Estimated by a model fitted to DFT

| crystal | method | remark | separation work [J/m^2] |
|---|---|---|---|
| Ti2InN(0001) [P63/mmc]/FePt(101) [P4/mmm] | surrogate r²SCAN+rVV10 | - | 5 |
| NiSi(011) [Pnma]/SrCaSn(100) [Pnma] | surrogate r²SCAN+rVV10 | this method failed a lab check: work of separation | 1.8 |
| BN(100) [F-43m]/Ba3TiS5(001) [I4/mcm] | surrogate r²SCAN+rVV10 | - | 1.5 |
| InBr(110) [Cmcm]/AgI(110) [F-43m] | surrogate r²SCAN+rVV10 | - | 0.4 |